{"formula": "tetragonal ZrP2S6", "sg": "P42/m", "case": "Br_S", "xc": "ML-r²SCAN with HSE06 band edges", "remark": "further charges may be stable", "(+1/0) charge transition level above the VBM [eV]": 1.70}
{"formula": "beta-SrNH", "case": "Si_N", "xc": "ML-r²SCAN with HSE06 band edges", "remark": "further charges may be stable", "(0/-1) charge transition level above the VBM [eV]": 1.81}
{"formula": "orthorhombic Sm2USe5", "sg": "Pnma", "xc": "ML-r²SCAN+rVV10", "remark": "without LO-TO splitting", "highest optical phonon frequency at Γ [cm⁻¹]": 218}
{"formula": "monoclinic YBiSe3", "sg": "P21/m", "case": "Sn_Bi", "xc": "ML-HSE06", "remark": "further charges may be stable", "(+1/0) charge transition level above the VBM [eV]": 0.82}